1. Y(OH)2Br (space group P21/m, no. 11): ML-r2SCANh (remark: without LO-TO splitting) highest-frequency Γ mode without LO–TO splitting 3775 1/cm
2. MgMnN2 (space group R-3m, no. 166): ML-r2SCAN meta-GGA (remark: without LO-TO splitting) highest-frequency Γ mode without LO–TO splitting 666 1/cm
3. K3NaZn2Ge2 (space group Pm, no. 6): ML-r2SCAN meta-GGA (remark: without LO-TO splitting) highest-frequency Γ mode without LO–TO splitting 270 1/cm
4. NaLi2As (space group Pnma, no. 62): ML-r2SCAN+rVV10 (remark: without LO-TO splitting) highest-frequency Γ mode without LO–TO splitting 427 1/cm
5. Gd3Y5O12 (space group P1, no. 1): ML-r2SCAN meta-GGA (remark: without LO-TO splitting) highest-frequency Γ mode without LO–TO splitting 579 1/cm
6. H3Fe2(PO4)3 (space group P-1, no. 2): ML-r2SCAN+U (remark: without LO-TO splitting) highest-frequency Γ mode without LO–TO splitting 3488 1/cm
7. CdInAlTe3Se (space group P1, no. 1): ML-r2SCAN+rVV10 (remark: without LO-TO splitting) highest-frequency Γ mode without LO–TO splitting 339 1/cm
8. CsYMgSe3 (space group Cmcm, no. 63): ML-r2SCAN+rVV10 (remark: without LO-TO splitting) highest-frequency Γ mode without LO–TO splitting 328 1/cm
9. NiPt2S4 (space group Cm, no. 8): ML-r2SCAN meta-GGA (remark: without LO-TO splitting) highest-frequency Γ mode without LO–TO splitting 384 1/cm
10. CdZnSeTe (space group R3m): ML-r2SCAN meta-GGA (remark: without LO-TO splitting) highest-frequency Γ mode without LO–TO splitting 197 1/cm
11. Bi2CdS4 (space group Fd-3m, no. 227): ML-r2SCAN meta-GGA (remark: without LO-TO splitting) highest-frequency Γ mode without LO–TO splitting 301 1/cm
12. BiSnF7 (space group P21): ML-r2SCAN meta-GGA (remark: without LO-TO splitting) highest-frequency Γ mode without LO–TO splitting 609 1/cm
13. Ca2ScRh3O8 (space group Cm, no. 8): ML-r2SCAN meta-GGA (remark: without LO-TO splitting) highest-frequency Γ mode without LO–TO splitting 609 1/cm
14. Be2TeS (space group Cm): ML-r2SCAN meta-GGA (remark: without LO-TO splitting) highest-frequency Γ mode without LO–TO splitting 602 1/cm
15. K3TaO4 (space group P2/c, no. 13): ML-r2SCANh (remark: without LO-TO splitting) highest-frequency Γ mode without LO–TO splitting 782 1/cm
16. Ti2Mn2Al2PtAu (space group P-1): ML-r2SCAN meta-GGA (remark: without LO-TO splitting) highest-frequency Γ mode without LO–TO splitting 320 1/cm
17. CoGa2ZrO6 (space group R3, no. 146): ML-r2SCAN+U (remark: without LO-TO splitting) highest-frequency Γ mode without LO–TO splitting 695 1/cm
18. CoNiTe4 (space group R-3m, no. 166): ML-r2SCAN meta-GGA (remark: without LO-TO splitting) highest-frequency Γ mode without LO–TO splitting 235 1/cm
19. BaZn4Ga2O8 (space group I41/amd): ML-r2SCAN+U (remark: without LO-TO splitting) highest-frequency Γ mode without LO–TO splitting 731 1/cm
20. CsBiGeO4 (space group P4122, no. 91): ML-r2SCAN meta-GGA (remark: without LO-TO splitting) highest-frequency Γ mode without LO–TO splitting 800 1/cm
21. Mo3Ga (space group Pm-3n, no. 223): ML-r2SCAN meta-GGA (remark: without LO-TO splitting) highest-frequency Γ mode without LO–TO splitting 276 1/cm
22. PbCdO2 (space group Pnma, no. 62): ML-r2SCAN meta-GGA (remark: without LO-TO splitting) highest-frequency Γ mode without LO–TO splitting 527 1/cm
23. Sm2Se2S (space group Immm, no. 71): ML-r2SCAN meta-GGA (remark: without LO-TO splitting) highest-frequency Γ mode without LO–TO splitting 257 1/cm
24. monoclinic lanthanum cobalt manganite: ML-r2SCAN+U (remark: without LO-TO splitting) highest-frequency Γ mode without LO–TO splitting 630 1/cm
25. NaIrGe2O6 (space group C2/c, no. 15): ML-r2SCAN+U (remark: without LO-TO splitting) highest-frequency Γ mode without LO–TO splitting 888 1/cm
26. HfSc3Nb12 (space group Immm): ML-r2SCAN meta-GGA (remark: without LO-TO splitting) highest-frequency Γ mode without LO–TO splitting 238 1/cm
27. CsNi(CN)2Cl (space group I4/mmm, no. 139): ML-r2SCAN meta-GGA (remark: without LO-TO splitting) highest-frequency Γ mode without LO–TO splitting 2263 1/cm
28. CaWO3F2 (space group Pm, no. 6): ML-r2SCAN meta-GGA (remark: without LO-TO splitting) highest-frequency Γ mode without LO–TO splitting 983 1/cm
29. La(HfO3)(OH) (space group P212121, no. 19): ML-r2SCAN meta-GGA (remark: without LO-TO splitting) highest-frequency Γ mode without LO–TO splitting 3396 1/cm
30. PdZn5 (space group F-43m, no. 216): ML-r2SCAN meta-GGA (remark: without LO-TO splitting) highest-frequency Γ mode without LO–TO splitting 261 1/cm
31. GdAlSO2 (space group P2/c): ML-r2SCAN meta-GGA (remark: without LO-TO splitting) highest-frequency Γ mode without LO–TO splitting 760 1/cm
32. Cd2In4SiSnAs3P5 (space group P21, no. 4): ML-r2SCANh (remark: without LO-TO splitting) highest-frequency Γ mode without LO–TO splitting 428 1/cm